{"compound": "ordered Zn0.75Cd0.25Se", "space_group": "P-43m", "method": "ML-r²SCAN+rVV10", "bulk modulus B_0 [GPa]": 63}